crystal & symmetry & functional & refractive index n (λ → ∞) \\
\hline
cubic Cr4 Ni1 S8 Zn1 & F$\bar{4}$3m & ML-r²SCAN shifted to the HSE06 gap & 3.02 \\
monoclinic Mg1 Ni1 O6 Pt2 & C2 & ML-r²SCAN+U shifted to the HSE06 gap & 2.38 \\
tetragonal C13 Cr1 Li7 O8 Sb1 & P$\bar{4}$2m & ML-r²SCAN+rVV10 shifted to the HSE06 gap & 2.00 \\
monoclinic O8 Sc1 Tl1 W2 & C2/c & ML-r²SCAN shifted to the HSE06 gap & 2.21 \\
monoclinic La2 O5 Ti1 & C2/c & ML-r²SCAN shifted to the HSE06 gap & 1.96 \\
Li8Mn3V3F24 & Cmm2 & ML-r²SCAN+U shifted to the HSE06 gap & 1.490 \\
Mg4SbTe2I & I-42m & ML-r²SCAN+rVV10 shifted to the HSE06 gap & 2.34 \\
rhombohedral F12 Fe1 Mn3 Ti1 & R3m & ML-r²SCAN+U shifted to the HSE06 gap & 1.564 \\
orthorhombic S3 Si2 & Pnma & ML-r²SCAN+rVV10 shifted to the HSE06 gap & 2.77 \\
monoclinic Cl1 Cs3 O6 Tl2 & C2/m & ML-r²SCAN shifted to the HSE06 gap & 1.99 \\
orthorhombic Al2 S2 Sr1 Te2 & Cccm & ML-r²SCAN+rVV10 shifted to the HSE06 gap & 2.35 \\
CdZn2S3 & Cc & ML-r²SCAN shifted to the HSE06 gap & 2.29 \\
monoclinic C1 Cl2 Gd1 N2 Sr1 & Cm & ML-r²SCAN shifted to the HSE06 gap & 1.86 \\
orthorhombic Br4 Na2 Sn1 & Fdd2 & ML-r²SCAN+rVV10 shifted to the HSE06 gap & 2.00 \\
rhombohedral O6 P2 Ra1 Rb2 & R$\bar{3}$m & ML-r²SCAN shifted to the HSE06 gap & 1.66 \\
SrTiMn2F10 & P-1 & ML-r²SCAN+U shifted to the HSE06 gap & 1.557 \\
orthorhombic Bi1 O6 P1 Sr2 & Cmc2$_1$ & ML-r²SCAN shifted to the HSE06 gap with spin–orbit coupling & 1.84 \\
Pb3MgMo2O9 & C2 & ML-r²SCAN+U shifted to the HSE06 gap & 2.52 \\
orthorhombic SmCrO$_3$ & - & ML-r²SCAN+U shifted to the HSE06 gap & 2.12 \\
triclinic C$_{13}$H$_3$BI$_6$F$_2$V$_2$S & P$\bar{1}$ & ML-r²SCAN+rVV10 shifted to the HSE06 gap & 2.24 \\
orthorhombic As1 Hf1 P1 Zn1 & I2$_1$2$_1$2$_1$ & ML-r²SCAN shifted to the HSE06 gap & 3.39 \\
NaAg3O2 & P2221 & ML-r²SCAN shifted to the HSE06 gap & 2.47 \\
cubic Bi3 Gd1 O6 & Ia$\bar{3}$ & ML-r²SCAN shifted to the HSE06 gap & 2.24 \\
orthorhombic C$_4$H$_4$Cl$_4$O$_4$Pb$_3$ & Pbcn & ML-r²SCAN+rVV10 shifted to the HSE06 gap & 2.00 \\
triclinic Al1 F6 Mn1 & P$\bar{1}$ & ML-r²SCAN shifted to the HSE06 gap & 1.484 \\
triclinic C$_{18}$H$_{12}$N$_6$CuCo$_4$ & P$\bar{1}$ & ML-r²SCAN+rVV10 shifted to the HSE06 gap & 2.02 \\
orthorhombic Ca1 H6 Rb4 & Cmcm & ML-r²SCAN shifted to the HSE06 gap & 1.64 \\
orthorhombic F1 Lu1 O1 & Fddd & ML-r²SCAN shifted to the HSE06 gap & 1.75 \\
rhombohedral Bi1 Na1 S2 & R$\bar{3}$ & ML-r²SCAN shifted to the HSE06 gap & 2.83 \\
orthorhombic Na2 O2 & Immm & ML-r²SCAN shifted to the HSE06 gap & 1.534 \\
triclinic Br15 Ca1 Hg4 Na2 Rb3 & P$\bar{1}$ & ML-r²SCAN shifted to the HSE06 gap with spin–orbit coupling & 1.88 \\
rhombohedral ordered CdTe$_{0.8}$S$_{0.2}$ & R3m & ML-r²SCAN+rVV10 shifted to the HSE06 gap & 2.64 \\